compound; space group; functional; electronic polarizability volume [Å³ per formula unit]
triclinic Br3CdCs3HgI4; P-1; ML-r²SCAN and r²SCAN+rVV10; 52.2
monoclinic magnesium tetrafluoroborate; C2/c; ML-r²SCAN and r²SCAN+rVV10; 6.45
orthorhombic Bi2Se2Te; Immm; ML-r²SCAN and r²SCAN+rVV10; 34.3
Li2PVO6; P21; ML-r2SCAN meta-GGA; 10.8
monoclinic CsO12PrTa4; P2_1; ML-HSE06 hybrid DFT; 32.8
orthorhombic MgO4SiSr; Pnma; ML-HSE06 hybrid DFT; 7.8
monoclinic Ga3Ge2O14SbZn3; C2/c; ML-HSE06 hybrid DFT; 28.2
HfZnSb2C6N8; P-1; ML-HSE06 hybrid DFT; 34.5
cubic S4SnTm2; Fd-3m; ML-r²SCAN and r²SCAN+rVV10; 29.7
orthorhombic CaO6TeTi; Ccc2; ML-r2SCAN meta-GGA; 13.4
monoclinic AlO5PSr; C2/c; ML-HSE06 hybrid DFT; 8.4
PbTiF5; C2/c; ML-HSE06 hybrid DFT; 9.4
AlSb3(PO4)6; R3; ML-r²SCAN+U and HSE06; 37.0
monoclinic Br16Ce7U; P2_1; ML-r²SCAN+rVV10 and HSE06; 85
hexagonal BO9Tb3W; P6_3; ML-HSE06 hybrid DFT; 19.3
tetragonal F2Mg2Te2Zn; P-4m2; ML-r²SCAN and r²SCAN+rVV10; 19.9